Values estimated by a neural network for possibly hypothetical materials (not first-principles results)

formula, space group, method, result
BaAcAgTe3, Pnma, ML-r2SCAN, ε_elec from r2SCAN 7.17
Cd3V2Si3O12, Cc, ML-r2SCAN+U, modulus of elasticity in shear 66 GPa
ScSi2GePSe9O, P-1, ML-HSE06, predicted bandgap energy 2.30 eV
KBe2AlF8, R-3m, ML-r2SCAN, ε(0) 4.69